Estimates, from a fitted model

For each compound: ML-estimated Debye characteristic temperature [K]; ML-estimated ΔH_f [eV/atom]
NiVP: 502 -0.77
Pd0.85Sc0.15: 301 -0.48
Ca2PtP3: 333 -1.05
Y2CdO4: 399 -3.18
LiTmSe2O6: 315 -1.99
Ba3CeMnScO8: 402 -3.30
SrF13: 179 -0.98
Nb3Co7: 446 -0.18
GePIr: 420 -0.56
Sr3CaTa2O9: 428 -3.35
SrBe2Sb2 (P-3m1): 300 -0.46
Ca5Ga2Bi6: 175 -0.71
HoAl1.2Co3.8 (P6/mmm): 369 -0.38
Ba2Ti2Sb2OF2: 235 -2.42
Pd0.21Rh0.79: 440 0.02
SrGe3.4Si0.6O9 (P321): 453 -2.37
S7Si: 208 -0.32
Ba17Sm16Mg8Pt4O57: 383 -3.13
CaCu4N3: 346 -0.02
Na2Sb2Te2S (I4/mmm): 163 -0.55
Nb0.82Mo0.18: 290 -0.05
BaSiIr: 197 -0.79
Nb2SrCr2: 261 0.17
BaBi2 (Cmcm): 143 -0.76